Rough figures, taken from calculations and perturbed at random.

Note on In_Al or In_Ga at the Al0.5Ga0.5As/GaAs(001) interface (1.56×10¹⁴ cm⁻²): partitioning energy (bulk Al0.5Ga0.5As minus bulk GaAs) with approximate r2SCAN is -0.06 eV.
Checked the approximate HSE06 (+/2+) defect level above the top of the valence band for the carbon–vacancy complex (CSi–VSi) in zinc-blende Si0.5Ge0.5 (alloy in an ordered configuration) (remark: C_Si–v_Si(+2) can rearrange into a lower defect; C_Si–v_Si can rearrange into a lower defect; at or just beyond a band edge in HSE06) and got about 0.1 eV.
Within approximate r2SCAN, the upper limit of the migration energy for three-dimensional diffusion for P migration by the interstitial mechanism in InGaZnO4 (P2/m, ordered crystalline, charge +5) (remark: In r2SCAN a form with the displaced host atom further from the guest, or the host further rearranged, lies up to 0.3 eV below the lowest compact form) comes to 5.08 eV.
We consider the In0.5Al0.5As/In0.5Ga0.5As(001) heterojunction with an interfacial S_As defect (1.44×10¹⁴ cm⁻²), for which the approximate r2SCAN energy change on moving the impurity from the main interface site to the As site in the 7th atomic layer of In0.5Ga0.5As is 0.00 eV.
Entry for cadmium in iridium at 550 K: approximate r2SCAN segregation energy at the most favorable site = -1.5 eV.
This section concerns tetragonal MoSi2(110) on hexagonal Al5C3N(0001) (remark: this method failed a lab check: work of separation), whose work of separation W_sep in approximate r2SCAN+rVV10 is 0.70 J/m^2.
Approximate r2SCAN+rVV10 with HSE06 band edges puts the electron Schottky barrier for cubic TiRu(110) on a monoclinic GdTaO4(010) substrate (remark: this method failed a lab check: a barrier's change between two metals on one substrate; 4f levels left out) at about 0.45 eV.
